Estimated by a model fitted to DFT

Formula  Space group  Case  Method  Migration barrier [eV]
Al2O3  R-3c  vacancy-mediated W diffusion on the Al sublattice, corundum, net charge 0  ML-predicted r2SCAN  2.9
ZnTe  F-43m  interstitial W diffusion, zinc-blende, doubly positive  ML-r2SCAN  1.08
MgO  Fm-3m  vacancy-mediated Cl diffusion on the O sublattice, rock-salt, triply positive  ML-estimated HSE06  2.28
La2O3  P-3m1  Pd migration by the interstitial mechanism, hexagonal, charge 0  estimated r2SCAN  0.66
AlN  P63mc  Ar migration by the interstitial mechanism, wurtzite, charge 0  ML-r2SCAN  1.14
ZrO2  P42/nmc  interstitial Bi diffusion, tetragonal, singly positive  ML-r2SCAN  1.4
BAs  F-43m  interstitial Ru diffusion, zinc-blende, net charge 0  estimated r2SCAN  1.81
GaSb  F-43m  interstitial Ge diffusion, zinc-blende, doubly positive  ML-estimated r2SCAN  1.08
SrTiO3  I4/mcm  P migration by the interstitial mechanism, tetragonal, charge -1  estimated r2SCAN  1.31
InGaAs2  P-4m2  interstitial W diffusion, ordered zinc-blende, doubly positive  ML-predicted r2SCAN  0.91
Y3Al5O12  Ia-3d  interstitial Bi diffusion, garnet, singly negative  ML-r2SCAN  0.98
In2O3  Ia-3  vacancy-mediated Nb diffusion on the In sublattice, bixbyite, singly negative  ML-estimated r2SCAN  3.09
ZnO  P63mc  interstitial Pt diffusion, wurtzite, doubly positive  surrogate HSE06  1.43
SiO2  P3221  Br migration by the interstitial mechanism, α-quartz, charge +1  estimated HSE06  0.44
Y2O3  Ia-3  interstitial Sc diffusion, bixbyite, singly positive  ML-predicted r2SCAN  1.61
SiGe  F-43m  P migration by the interstitial mechanism, ordered zinc-blende, charge 0  surrogate r2SCAN  0.65